Estimates, from a fitted model

BiCl$_{0.03}$F$_{2.97}$: ML-estimated hardness = 1.50 GPa
For ErS$_2$, the room-temperature ML-estimated Vickers hardness H_V is 4.32 GPa.